Approximate values from a learned model:

According to ML-r2SCAN+rVV10 with HSE06 band edges, the bixbyite-type Y2O3(110)/Au(111) interface has an electron Schottky barrier of 3.31 eV. According to ML-r2SCAN with HSE06 band edges, CoSi on c-BN(001) (remark: this method failed a lab check) has an electron Schottky barrier of 3.07 eV. According to ML-r2SCAN meta-GGA, NaAgGa2Te4 in I-4, #82 (temperature: 300) has an isotope-pure κ_ph at T = 300 K, averaged over directions (BTE, r2SCAN) of 0.84 W/(m·K). According to ML-r2SCAN+rVV10, Sn4O3S in Pm, #6 has an E_f of -1.17 eV/atom. At the ML-r2SCAN meta-GGA level, KSrRh4As4 in Cmmm, #65 shows a free-carrier plasma frequency of 3.11 eV. According to ML-r2SCAN+U, Rb3Ca2NiF9 in P-3m1, #164 has an electron band mass of 29 m0. According to ML-r2SCAN+rVV10, a film of AlSb(110) on Ba2TiSi2O8(100) (remark: this method failed a lab check) has a work of separation of 0.95 J/m². According to ML-DFT-LDA, TeMo7O24 in Amm2, #38 has an E_f of -1.89 eV/atom. According to ML-r2SCAN meta-GGA, ScHf2Zr4Ti in P4/mmm, #123 has a free-carrier plasma frequency of 4.03 eV. According to ML-r2SCAN+U, GaAlCo2O6 in R3, #146 has an electron band mass of 2.11 m0. According to ML-r2SCAN+rVV10, a-Al2O3–MgO–ZrO2 (46 mol% Al2O3, 32.1 mol% MgO, 21.9 mol% ZrO2) (remark: a learned potential made the glass) has a Young's modulus (Y) of 141 GPa. According to ML-r2SCAN meta-GGA, the (10-2) surface of YTa3O9 in P21/m has an IP of 7.12 eV. At the ML-HSE06 hybrid DFT level, barium selenate in Pnma, #62 shows an ion-clamped dielectric constant of 2.79. According to ML-r2SCAN+rVV10, the fluorite-type NiSi2(111)/Pb(001) interface (remark: this method failed a lab check) has a work of separation of 1.15 J/m². At the ML-r2SCAN meta-GGA level, Ti3As2PBr3O12 in C2, #5 shows a m_h of 4.1 m0. According to ML-r2SCAN meta-GGA, the (011) surface plane of TiBaP in Pnma, #62 has an E_surf of 0.55 J/m². According to ML-r2SCAN+rVV10, the (001) surface plane of Cu2AgSnP7 in P2_1/m, #11 has an E_surf of 0.82 J/m². According to ML-HSE06 + spin-orbit coupling, the AlAsP (P fraction 0.6875)/AlAsP (P fraction 0.3125) heterojunction on GaAs(001) (remark: this method failed a lab check) has a conduction band lineup (AlAs0.6875P0.3125 measured from AlAs0.3125P0.6875) of 0.17 eV. At the ML-HSE06 hybrid DFT level, a Sb antisite on the Al site in Al17O21Sb3 in P1, #1 (remark: further charges may be stable) shows a transition level ε(1−/0) measured from the VBM of 2.18 eV. At the ML-HSE06 hybrid DFT level, BaPtSi in P2_1/c, #14 shows an estimated band gap E_g of 0.00 eV. According to ML-r2SCAN+rVV10, the (010) surface plane of CsK2PaIrO7 in P2_1, #4 has an IP of 3.88 eV. At the ML-r2SCAN+rVV10 with HSE06 band edges level, the Ba3W2O9(01-12)/SrH2(100) interface shows a valence band lineup (Ba3W2O9 measured from SrH2) of -1.99 eV. According to ML-r2SCAN meta-GGA, NaCuTa2S4 in P-3m1, #164 has a m_h of 0.62 m0. According to an ML model of a learned potential, a-Ga6Ge3Se28S63 (at.%) has a density of 2.79 g/cm3. According to ML-r2SCAN+rVV10, amorphous Hf45Al29Ti26 oxide (remark: a learned potential made the glass) has a Young's modulus (Y) of 145 GPa. At the ML model of a learned potential level, amorphous Ta50Si45Ti5 oxide shows a density of 4.57 g/cm3. At the ML-r2SCAN with HSE06 band edges level, a K atom occupying a Ba lattice site in BaHfC3O9 in P-6c2, #188 (defect formation energy minimized over growth conditions) (remark: further charges may be stable) shows a ΔH_f (E_F = E_VBM + E_g/2) of -0.44 eV. According to an ML model of a learned potential, amorphous Ga62La38 oxide has a density of 5.08 g/cm3. At the ML-r2SCAN meta-GGA level, the (010) surface of Sr2Nb2Se7 in Cmcm shows an E_surf of 0.18 J/m². At the ML-r2SCAN meta-GGA level, a-SiO2–La2O3–Sc2O3 (76.5 mol% SiO2, 15.4 mol% La2O3, 8 mol% Sc2O3) (remark: a learned potential made the glass) shows a formation energy per atom of -3.23 eV/atom. According to ML-r2SCAN with HSE06 band edges, the S vacancy in Mg2SiS4 in Pnma, #62 (defect formation energy minimized over growth conditions) (remark: further charges may be stable) has a ΔH_f (E_F = E_VBM + E_g/2) of 2.01 eV. According to ML-r2SCAN+rVV10, Ag(001) on Li3PO4(110) (lithiophosphate structure) (remark: this method failed a lab check) has a work of separation of 0.44 J/m².